Estimates for ideal, clean interfaces

ML-estimated r2SCAN+rVV10 run on zirconium disilicide (021) on top of lanthanum oxyfluoride (101) (remark: this method failed a lab check: work of separation) finished: interfacial work of separation = 1.1 J/m²
ML-estimated r2SCAN+rVV10 run on YPd3(100) on top of Co2MnSi(111) finished: interfacial work of separation = 3.7 J/m²
ML-estimated r2SCAN+rVV10 run on titanium aluminide (110) on top of zirconium diboride (10-11) finished: interfacial work of separation = 3.2 J/m²
ML-estimated r2SCAN+rVV10 run on Pd7Se2(001) on top of silicon ditelluride (01-11) finished: interfacial work of separation = 1.6 J/m²
ML-estimated r2SCAN+rVV10 run on Nb5B6(010) on top of cadmium chloride (0001) (remark: this method failed a lab check: work of separation) finished: interfacial work of separation = 1.3 J/m²
ML-estimated r2SCAN+rVV10 run on iridium(001) on top of δ-MoN-type molybdenum mononitride (0001) (remark: this method has passed no lab check, and failed one on pairs that react) finished: interfacial work of separation = 4 J/m²
ML-estimated r2SCAN+rVV10 run on platinum diselenide (0001) on top of ZnPdF6(0001) (remark: this method failed a lab check: work of separation) finished: interfacial work of separation = 0.5 J/m²
ML-estimated r2SCAN+rVV10 run on magnesium silicon nitride (100) on top of copper aluminum disulfide (101) finished: interfacial work of separation = 1.5 J/m²
ML-estimated r2SCAN+rVV10 run on Nb2Se3(10-1) on top of hexagonal cobalt(10-10) finished: interfacial work of separation = 1.5 J/m²
ML-estimated r2SCAN+rVV10 run on platinum diselenide (0001) on top of vanadium aluminum carbide (0001) finished: interfacial work of separation = 2.6 J/m²
ML-estimated r2SCAN+rVV10 run on ZrPtGe(001) on top of Ni3Sn4(20-1) finished: interfacial work of separation = 2.6 J/m²
ML-estimated r2SCAN+rVV10 run on ScNiSb(110) on top of cadmium germanium arsenide (101) finished: interfacial work of separation = 1.3 J/m²